Estimated by a model fitted to DFT

We ran ML-r2SCAN+rVV10 on a film of ZrMo2(110) on MnS(100) (remark: this method failed a lab check: work of separation) and found that its interfacial work of separation is 2.42 J m⁻².

We ran ML-r2SCAN+rVV10 on a film of Pd7Se2(001) on ZrMo2(110) and found that its interfacial work of separation is 4.52 J m⁻².

We ran ML-r2SCAN+rVV10 on Pm-3m ZrRu(111) on Fm-3m Rb2O(111) (remark: this method failed a lab check: work of separation) and found that its interfacial work of separation is 1.76 J m⁻².

We ran ML-r2SCAN+rVV10 on a film of TiW(110) [bcc (110)] on RuO2(110) and found that its interfacial work of separation is 5.23 J m⁻².

We ran ML-r2SCAN+rVV10 on P63/mmc Re(0001) on Pnma NiSi(001) and found that its interfacial work of separation is 4.17 J m⁻².

We ran ML-r2SCAN+rVV10 on a film of LiTl(100) on Ni3Se2(10-11) and found that its interfacial work of separation is 1.44 J m⁻².

We ran ML-r2SCAN+rVV10 on Pmmn Ag3Sn(001) on Pm-3m TiRu(100) and found that its interfacial work of separation is 3.22 J m⁻².

We ran ML-r2SCAN+rVV10 on Pn-3m SiC2N4(100) on R-3m AgScO2(01-12) and found that its interfacial work of separation is 0.79 J m⁻².

We ran ML-r2SCAN+rVV10 on a film of LaSn3(111) on YSF(0001) (remark: this method failed a lab check: work of separation) and found that its interfacial work of separation is 0.7 J m⁻².

When a film of CaHCl(001) on BaI2(100) is calculated with ML-r2SCAN+rVV10, the interfacial work of separation is 0.2 J m⁻².

We ran ML-r2SCAN+rVV10 on a film of RuO2(110) on VN(100) and found that its interfacial work of separation is 2.16 J m⁻².

When Pm-3m FeRh(100) on Fm-3m BaF2(110) is calculated with ML-r2SCAN+rVV10 (remark: this method failed a lab check: work of separation), the interfacial work of separation is 0.91 J m⁻².

We ran ML-r2SCAN+rVV10 on a film of NbRh3(100) on K2S3(110) (remark: this method failed a lab check: work of separation) and found that its interfacial work of separation is 1.85 J m⁻².

We ran ML-r2SCAN+rVV10 on a film of TlBr(100) on WS2(0001) and found that its interfacial work of separation is 0.21 J m⁻².

When Na(110) on top of MoSi2(110) is calculated with ML-r2SCAN+rVV10 (remark: this method has passed no lab check, and failed one on pairs that react), the interfacial work of separation is 1.2 J m⁻².

We ran ML-r2SCAN+rVV10 on a film of CrB(111) on Na2O(111) (remark: this method failed a lab check: work of separation) and found that its interfacial work of separation is 0.63 J m⁻².

When Rh(001) on top of TaN-terminated ε-TaN-type TaN(11−21) is calculated with ML-r2SCAN+rVV10 (remark: this method has passed no lab check, and failed one on pairs that react), the interfacial work of separation is 4.33 J m⁻².

When a film of BaI2(100) on TiS3(101) is calculated with ML-r2SCAN+rVV10, the interfacial work of separation is 0.27 J m⁻².

When P6/mmm YCu5(0001) on I4/mcm CuAl2(110) is calculated with ML-r2SCAN+rVV10, the interfacial work of separation is 3.51 J m⁻².

We ran ML-r2SCAN+rVV10 on a film of Ba4As2O(001) on Ba2ZnO3(001) and found that its interfacial work of separation is 1 J m⁻².

We ran ML-r2SCAN+rVV10 on a film of TmTl(110) on InGaAs2(100) [zincblende (110)] (remark: this method failed a lab check: work of separation) and found that its interfacial work of separation is 1.59 J m⁻².

When a film of Co2FeAl(100) on Ni3P(100) is calculated with ML-r2SCAN+rVV10, the interfacial work of separation is 3.94 J m⁻².

When P4/mbm Hf3Ge2(110) on P63/mmc Cr2AlC(0001) is calculated with ML-r2SCAN+rVV10, the interfacial work of separation is 4.64 J m⁻².

When a film of InN(0001)B on trigonal La2O3(0001) is calculated with ML-r2SCAN+rVV10, the interfacial work of separation is 2.11 J m⁻².